Estimated by a model fitted to DFT

- TaN(101̄1) [P6̄m2] on a tetragonal Ba₂Nb₅O₉(001) substrate: ML-estimated r2SCAN+rVV10 ideal work of separation (W_sep) 2.45 J m-2
- rhombohedral Ti₅Al₂C₃(0001) on a hexagonal CdS(0001)A substrate: ML-estimated r2SCAN+rVV10 (remark: this method failed a lab check: work of separation) ideal work of separation (W_sep) 3.44 J m-2
- tetragonal PbTiO₃(100) on an orthorhombic CaB₂O₄(001) substrate: ML-estimated r2SCAN+rVV10 ideal work of separation (W_sep) 1.22 J m-2
- R-3c Ni3C(01-12) on R-3m NaInS2(10-14): ML-estimated r2SCAN+rVV10 (remark: this method failed a lab check: work of separation) ideal work of separation (W_sep) 1.68 J m-2
- Fm-3m Au(100) on Pm-3m LaPb3(110): ML-estimated r2SCAN+rVV10 ideal work of separation (W_sep) 2.01 J m-2
- Fm-3m Cu(111) on Fm-3m Ir(111): ML-estimated r2SCAN+rVV10 ideal work of separation (W_sep) 4.25 J m-2
- AlB2-type YSi₂(112̄0) on a cubic Ca(111) substrate: ML-estimated r2SCAN+rVV10 ideal work of separation (W_sep) 1.85 J m-2
- fcc Pd(111) on a rhombohedral LiPb(101̄1) substrate: ML-estimated r2SCAN+rVV10 ideal work of separation (W_sep) 2.56 J m-2
- P4/mmm CuAu(001) on Pnma TiB(001): ML-estimated r2SCAN+rVV10 ideal work of separation (W_sep) 4.11 J m-2
- R-3m PtCoO2(0001) on Fm-3m PrH2(110): ML-estimated r2SCAN+rVV10 ideal work of separation (W_sep) 4.16 J m-2
- tetragonal W₂B(101) on a fcc Pd(100) substrate: ML-estimated r2SCAN+rVV10 ideal work of separation (W_sep) 5.14 J m-2
- cubic Pd₁₃Te₃(111) on a hexagonal Zn(0001) substrate: ML-estimated r2SCAN+rVV10 ideal work of separation (W_sep) 2.95 J m-2
- cubic SiGe(110) on an antifluorite Mg₂Si(111) substrate: ML-estimated r2SCAN+rVV10 ideal work of separation (W_sep) 1.11 J m-2
- MAX-phase V₂GaC(0001) on a monoclinic Cu₂SnS₃(010) substrate: ML-estimated r2SCAN+rVV10 (remark: this method failed a lab check: work of separation) ideal work of separation (W_sep) 3.51 J m-2
- Fm-3m LaP(100) on F-43m TiPtSn(100): ML-estimated r2SCAN+rVV10 ideal work of separation (W_sep) 2.13 J m-2
- hexagonal Ti(101̄1) on a hexagonal NbN(101̄0) substrate: ML-estimated r2SCAN+rVV10 ideal work of separation (W_sep) 4.57 J m-2